Surrogate-model predictions

- TiN (100)/InGaAs2 (100) [zincblende (110)] stack: ML-r2SCAN+rVV10 (remark: this method failed a lab check: work of separation) work of separation 0.8 J m-2